Surrogate-model predictions for materials that may not exist (not simulated directly)

compound & space group & system & theory & total energy change on exchanging the positions of two nearby atoms [eV] \\
\hline
NbB2 & P6/mmm & B and Nb on each other's sites, charge: 0 & ML-DFT (r2SCAN) & 9.60 \\
NiLaP & P6_3/mmc & La–Ni antisite pair, charge: 0 & ML-DFT (r2SCAN) & 5.92 \\
PtLaZnGe2 & C2/m & Zn–La antisite pair, charge: 0 & ML-DFT (r2SCAN) & 2.73 \\
MnRh2Ge & Fm-3m & Rh–Mn antisite pair, charge: 0 & ML-DFT (r2SCAN) & 0.98 \\
Ti5ON4 & Immm & N–O antisite pair, charge: 0 & ML-DFT (r2SCAN) & -0.40 \\
Sc4SiC2S & P-6m2 & Si–S antisite pair, charge: 0 & ML-r2SCAN+rVV10 & 1.38 \\
Pt12Co4Ga25Y8 & I4/mmm & Pt–Ga antisite pair, charge: 0 & ML-DFT (r2SCAN) & 0.83 \\
Ba2NF & P-3m1 & Ba and N on each other's sites, charge: 0 & ML-DFT (r2SCAN) & 6.14 \\
Ta2BaAs2 & I4/mmm & Ta–As antisite pair, charge: 0 & ML-DFT (r2SCAN) & 4.10 \\
ZnPtF6 & R-3 & Zn and Pt on each other's sites, charge: 0 & ML-r2SCAN+U & 2.29 \\
Sn4Hg & Ccce & Hg–Sn antisite pair, charge: 0 & ML-DFT (r2SCAN) & 0.09 \\
MgCuGa2 & Cmcm & Ga and Mg on each other's sites, charge: 0 & ML-DFT (r2SCAN) & 0.88 \\